Estimated by a model fitted to DFT

Im-3m Cr(110) on Pnnm RuSb2(010) | estimated r2SCAN+rVV10 (remark: this method failed a lab check: work of separation) | work of separation: 2.6 J/m²
CuInS₂ (110) [I4̄2d] covered by Mg₂Ge (110) [Fm3̄m] | estimated r2SCAN+rVV10 | work of separation: 1.1 J/m²
NiSi (111) [Pnma] covered by AuSn (0001) [P6₃/mmc] | estimated r2SCAN+rVV10 | work of separation: 2.5 J/m²
PtSi (210)–Re (0001) interface | estimated r2SCAN+rVV10 (remark: this method has passed no lab check, and failed one on pairs that react) | work of separation: 3.3 J/m²
Pt-terminated PtCoO₂ (0001)–Re (0001) interface | estimated r2SCAN+rVV10 (remark: this method has passed no lab check, and failed one on pairs that react) | work of separation: 6.4 J/m²
P63/mmc Nb4AlC3(0001) on P-3m1 SnSe2(0001) | estimated r2SCAN+rVV10 (remark: this method failed a lab check: work of separation) | work of separation: 3.5 J/m²
Mo (110) [Im3̄m] covered by Yb (111) [Fm3̄m] | estimated r2SCAN+rVV10 | work of separation: 2.8 J/m²
TbZn (110) [Pm3̄m] covered by NiB (110) [Cmcm] | estimated r2SCAN+rVV10 | work of separation: 3.3 J/m²
Si₂N₂O (100) [Cmc2₁] covered by WTe₂ (001) [Pmn2₁] | estimated r2SCAN+rVV10 (remark: this method failed a lab check: work of separation) | work of separation: 0.4 J/m²
Fm-3m BaTe(100) on Cmcm CaPtO3(110) | estimated r2SCAN+rVV10 | work of separation: 1.4 J/m²
VC (001)–Mo (110) interface | estimated r2SCAN+rVV10 (remark: this method has passed no lab check, and failed one on pairs that react) | work of separation: 4.1 J/m²
SrZnO₂ (001) [Pnma] covered by ScAl₃N₄ (010) [Cm] [wurtzite (11-20)] | estimated r2SCAN+rVV10 | work of separation: 1.6 J/m²
PrOI (001) [P4/nmm] covered by SrMg (100) [Pm3̄m] | estimated r2SCAN+rVV10 (remark: this method failed a lab check: work of separation) | work of separation: 0.4 J/m²
Ga₂AsP (100) [P4̄m2] [zincblende (110)] covered by Sr₃Ti₂O₇ (001) [I4/mmm] | estimated r2SCAN+rVV10 | work of separation: 0.9 J/m²
P63/mmc Zr(10-11) on R-3c InF3(10-14) | estimated r2SCAN+rVV10 (remark: this method failed a lab check: work of separation) | work of separation: 3.9 J/m²
CaSe (100) [Fm3̄m] covered by As₂Se₃ (010) [P2₁/c] | estimated r2SCAN+rVV10 | work of separation: 0.4 J/m²
Pd₄S (100) [P4̄2₁c] covered by LaMg₃ (110) [Fm3̄m] | estimated r2SCAN+rVV10 | work of separation: 3.6 J/m²
Cmc21 Si2N2O(110) on P21/m TiS3(001) | estimated r2SCAN+rVV10 | work of separation: 0.5 J/m²
Zr₂InN (0001) [P6₃/mmc] covered by Nb₂GaC (0001) [P6₃/mmc] | estimated r2SCAN+rVV10 | work of separation: 4.3 J/m²
AgSbF₆ (110) [Ia3̄] covered by P₂O₅ (100) [Pnma] | estimated r2SCAN+rVV10 | work of separation: 0.3 J/m²
P63/mcm Zr5Si3(10-10) on Fm-3m Al(110) | estimated r2SCAN+rVV10 | work of separation: 3.3 J/m²
Sc₂C (011̄1) [P3̄m1] covered by Ni₅Ge₃ (100) [C2] | estimated r2SCAN+rVV10 | work of separation: 3.4 J/m²
SrAgP (101̄2) [P6₃/mmc] covered by CrO₂ (100) [P4₂/mnm] | estimated r2SCAN+rVV10 (remark: this method failed a lab check: work of separation) | work of separation: 1.8 J/m²